Estimates, from a fitted model

compound | ML-estimated highest phonon frequency [wavenumbers]
Sb₂WO₇: 937
Ca₂Si₃SrO₉: 1082
Co₁.₉₃Fe₀.₀₇O₃: 669
La₂Li₀.₄₄Cu₀.₅₆O₄: 665
GeSi2Sb4: 385
Cd₃GeH₂O₆: 1898
AlCoN₂: 796
CaIr0.51Pt0.49O3: 677
ReAgS₄: 474
Hf2PdC2: 689
Nd₂Ba₆Ge₄O₁₇: 806
Ca(CoSb3)4: 258
PbClI: 192
Na₇Sn₁.₉₂Ga₀.₀₈: 192
Rb₃P₂Br₉: 344
Cs₂SiBr₆ (Fm3̄m, #225): 372